Approximate values from a learned model for real and hypothetical materials (not simulated directly):

## GaN/amorphous N₀.₈Nb₀.₂O₂.₅ interface
ML-r2SCAN with hybrid band edges results
remark: a learned potential made the glass; this method failed a lab check
electron tunneling barrier: 1.92 eV